Values estimated by a neural network for known or invented materials:

When the orthorhombic perovskite-type CaSnO3(001)/Fe(110) interface is calculated with ML-r2SCAN+rVV10 (remark: this method failed a lab check), the work of separation is 2.6 J/m².

When the CrB-type TaB(101)/Pd(001) interface is calculated with ML-r2SCAN+rVV10 (remark: this method failed a lab check), the work of separation is 4.6 J/m².

When the ζ-Fe2N-type Mo2C(111)/Sn(100) interface is calculated with ML-r2SCAN+rVV10 (remark: this method failed a lab check), the work of separation is 2.5 J/m².

When the rock salt-type KBr(110)/Cu(111) interface is calculated with ML-r2SCAN+rVV10 (remark: this method failed a lab check), the work of separation is 0.5 J/m².

We ran ML-r2SCAN+rVV10 on Os(0001) on AlF3(01−12) (rhombohedral trifluoride structure) (remark: this method failed a lab check) and found that its work of separation is 0.5 J/m².

When the SiO2(101) (α-cristobalite type)/Na(110) interface is calculated with ML-r2SCAN+rVV10 (remark: this method failed a lab check), the work of separation is 0.2 J/m².

When V(110) on SiC(11−20) (4H structure) is calculated with ML-r2SCAN+rVV10 (remark: this method failed a lab check), the work of separation is 4.4 J/m².

When the C-terminated ζ-Fe2N-type W2C(110)/Mo(110) interface is calculated with ML-r2SCAN+rVV10 (remark: this method failed a lab check), the work of separation is 4.4 J/m².

When the TiSi-terminated Mn5Si3-type Ti5Si3(10−11)/Ir(111) interface is calculated with ML-r2SCAN+rVV10 (remark: this method failed a lab check), the work of separation is 5.0 J/m².

When the β-YF3-type YF3(001)/Pb(111) interface is calculated with ML-r2SCAN+rVV10 (remark: this method failed a lab check), the work of separation is 0.4 J/m².

When the Ti-terminated orthorhombic perovskite-type CaTiO3(010)/Ru(0001) interface is calculated with ML-r2SCAN+rVV10 (remark: this method failed a lab check), the work of separation is 1.9 J/m².

When RuAl(110) on Sr-ended SrVO3(001) (cubic perovskite structure) is calculated with ML-r2SCAN+rVV10 (remark: this method failed a lab check), the work of separation is 1.1 J/m².

We ran ML-r2SCAN+rVV10 on W(110) on SrVO3(110) (cubic perovskite structure) (remark: this method failed a lab check) and found that its work of separation is 2.3 J/m².

When Sn(100) on YF3(111) (β-YF3 structure) is calculated with ML-r2SCAN+rVV10 (remark: this method failed a lab check), the work of separation is 0.4 J/m².

When the anti-CdI2-type Ta2C(0001)/Ir(001) interface is calculated with ML-r2SCAN+rVV10 (remark: this method failed a lab check), the work of separation is 6.6 J/m².

When Ti(0001) on SnO2(101) (rutile structure) is calculated with ML-r2SCAN+rVV10 (remark: this method failed a lab check), the work of separation is 5.5 J/m².

When V(110) on Zr-ended Zr2SnC(0001) (211 MAX structure) is calculated with ML-r2SCAN+rVV10 (remark: this method failed a lab check), the work of separation is 4.2 J/m².

When the β-NaFeO2-type MgSiN2(100)/Cu3Au(111) interface is calculated with ML-r2SCAN+rVV10 (remark: this method failed a lab check), the work of separation is 1.8 J/m².

When Pt(111) on Li3PO4(010) (lithiophosphate structure) is calculated with ML-r2SCAN+rVV10 (remark: this method failed a lab check), the work of separation is 0.7 J/m².

When Ir(001) on Al-ended AlB2(0001) (aluminium diboride structure) is calculated with ML-r2SCAN+rVV10 (remark: this method failed a lab check), the work of separation is 5.3 J/m².

When Ir(111) on Zr-ended ZrB2(0001) (aluminium diboride structure) is calculated with ML-r2SCAN+rVV10 (remark: this method failed a lab check), the work of separation is 6.1 J/m².

When the ζ-Fe2N-type W2C(111)/Fe(110) interface is calculated with ML-r2SCAN+rVV10 (remark: this method failed a lab check), the work of separation is 4.0 J/m².

We ran ML-r2SCAN+rVV10 on the calcite-type MgCO3(10−14)/Pb(001) interface (remark: this method failed a lab check) and found that its work of separation is 0.3 J/m².

We ran ML-r2SCAN+rVV10 on the X2 oxyorthosilicate-type Y2SiO5(−111)/Cr(110) interface (remark: this method failed a lab check) and found that its work of separation is 1.6 J/m².

When the anti-anatase-type Mo2N(101)/Pb(111) interface is calculated with ML-r2SCAN+rVV10 (remark: this method failed a lab check), the work of separation is 1.7 J/m².

When the scheelite-type CaMoO4(112)/Sr(111) interface is calculated with ML-r2SCAN+rVV10 (remark: this method failed a lab check), the work of separation is 1.5 J/m².

When the Re-terminated rhenium diboride-type ReB2(0001)/In(101) interface is calculated with ML-r2SCAN+rVV10 (remark: this method failed a lab check), the work of separation is 2.8 J/m².

We ran ML-r2SCAN+rVV10 on the zircon-type HfSiO4(100)/CuZn(110) interface (remark: this method failed a lab check) and found that its work of separation is 0.8 J/m².

We ran ML-r2SCAN+rVV10 on the ZrO2-terminated cubic perovskite-type BaZrO3(001)/Sr(001) interface (remark: this method failed a lab check) and found that its work of separation is 1.2 J/m².

We ran ML-r2SCAN+rVV10 on Fe(110) on ZrO2(101) (tetragonal zirconia structure) (remark: this method failed a lab check) and found that its work of separation is 1.7 J/m².

When the calcite-type MgCO3(10−14)/K(110) interface is calculated with ML-r2SCAN+rVV10 (remark: this method failed a lab check), the work of separation is 0.3 J/m².

When the Ti-terminated 211 MAX-type Ti2SC(0001)/Rh(111) interface is calculated with ML-r2SCAN+rVV10 (remark: this method failed a lab check), the work of separation is 5.8 J/m².